monoclinic Ni-Ti-Ta compound NiTi4Ta (C2/m) by ML-r²SCAN → product of resistivity and electron mean free path along the least favourable axis 18.4 ×10⁻¹⁶ Ω m²